Q: What does ML-r²SCAN+rVV10 give for Nb–Ge–O glass (27.1 at.% Nb, 1.7 at.% Ge and 71.2 at.% O) (remark: a learned potential made the glass)?
A: The formation energy is -2.8 eV/atom.

Task: estimate the ML-r²SCAN result for non-crystalline TaFeB (atomic ratio Ta:Fe:B = 71:19:10) (remark: a learned potential made the glass).
Answer: formation energy 0.1 eV/atom

Q: What does ML-r²SCAN give for B₁₆Co₅₅Fe₂₁Ta₈ metallic glass (remark: a learned potential made the glass)?
A: The formation energy is 0.0 eV/atom.

Task: estimate the ML-r²SCAN+rVV10 result for amorphous In6Te4Se90 (remark: a learned potential made the glass).
Answer: formation energy 0.0 eV/atom

Q: What does ML-r²SCAN give for non-crystalline CaWB (atomic ratio Ca:W:B = 55:19:26) (remark: a learned potential made the glass)?
A: The formation energy is 0.1 eV/atom.

Q: What does ML-r²SCAN give for non-crystalline FeSiB (atomic ratio Fe:Si:B = 77:9:14) (remark: a learned potential made the glass)?
A: The formation energy is 0.0 eV/atom.

Task: estimate the ML-r²SCAN+rVV10 result for amorphous Hf71Y16Al13 oxynitride with 50% N (remark: a learned potential made the glass).
Answer: formation energy -2.7 eV/atom

Task: estimate the ML-r²SCAN+rVV10 result for In–Hf–Na–Sn–O glass (17.5 at.% In, 9.2 at.% Hf, 7.2 at.% Na, 6 at.% Sn and 60.2 at.% O) (remark: a learned potential made the glass).
Answer: formation energy -2.3 eV/atom

Task: estimate the ML-r²SCAN+rVV10 result for Ta–Si–Zr–O glass (24.3 at.% Ta, 3.2 at.% Si, 1.8 at.% Zr and 70.7 at.% O) (remark: a learned potential made the glass).
Answer: formation energy -3.0 eV/atom

Task: estimate the ML-r²SCAN+rVV10 result for Hf–Ba–Al–O glass (29.8 at.% Hf, 3.1 at.% Ba, 1.7 at.% Al and 65.3 at.% O) (remark: a learned potential made the glass).
Answer: formation energy -3.7 eV/atom

Task: estimate the ML-r²SCAN+rVV10 result for Si–Y–O–N glass (24.3 at.% Si, 15.5 at.% Y, 36.7 at.% O and 23.5 at.% N) (remark: a learned potential made the glass).
Answer: formation energy -2.6 eV/atom

Q: What does ML-r²SCAN+rVV10 give for MoC glass (atomic ratio Mo:C = 59:41, density 2.441 g/cm³) (remark: a learned potential made the glass)?
A: The formation energy is 0.3 eV/atom.

Q: What does ML-r²SCAN+rVV10 give for amorphous C50Ca44Al6 oxide (remark: a learned potential made the glass)?
A: The formation energy is -2.8 eV/atom.

Q: What does ML-r²SCAN+rVV10 give for amorphous Ta66Zn16Ba14Hf4 oxide (remark: a learned potential made the glass)?
A: The formation energy is -3.0 eV/atom.

Task: estimate the ML-r²SCAN+rVV10 result for amorphous Al77B18Zr5 oxynitride with 23% N (remark: a learned potential made the glass).
Answer: formation energy -2.7 eV/atom

Q: What does ML-r²SCAN+rVV10 give for GeAsTeSe glass (atomic ratio Ge:As:Te:Se = 19:14:17:50) (remark: a learned potential made the glass)?
A: The formation energy is -0.1 eV/atom.

Q: What does ML-r²SCAN+rVV10 give for La–Hf–Ti–O glass (16.6 at.% La, 16.6 at.% Hf, 2.9 at.% Ti and 63.9 at.% O) (remark: a learned potential made the glass)?
A: The formation energy is -3.7 eV/atom.

Q: What does ML-r²SCAN+rVV10 give for Si–B–P–O glass (17.5 at.% Si, 16 at.% B, 2.1 at.% P and 64.3 at.% O) (remark: a learned potential made the glass)?
A: The formation energy is -2.7 eV/atom.

Q: What does ML-r²SCAN+rVV10 give for Pb–Ti–Nb–O glass (22.2 at.% Pb, 15.7 at.% Ti, 2.4 at.% Nb and 59.7 at.% O) (remark: a learned potential made the glass)?
A: The formation energy is -2.4 eV/atom.

Task: estimate the ML-r²SCAN+rVV10 result for Si–La–O–N glass (30.3 at.% Si, 7.1 at.% La, 45 at.% O and 17.5 at.% N) (remark: a learned potential made the glass).
Answer: formation energy -2.5 eV/atom

Task: estimate the ML-r²SCAN result for non-crystalline CoFeNb (atomic ratio Co:Fe:Nb = 50:34:16) (remark: a learned potential made the glass).
Answer: formation energy 0.1 eV/atom

Task: estimate the ML-r²SCAN+rVV10 result for GeSbS glass (atomic ratio Ge:Sb:S = 67:14:19) (remark: a learned potential made the glass).
Answer: formation energy 0.1 eV/atom

Q: What does ML-r²SCAN give for amorphous Co56Si33P11 (remark: a learned potential made the glass)?
A: The formation energy is -0.2 eV/atom.

Task: estimate the ML-r²SCAN+rVV10 result for SiTeS glass (atomic ratio Si:Te:S = 23:59:18) (remark: a learned potential made the glass).
Answer: formation energy -0.1 eV/atom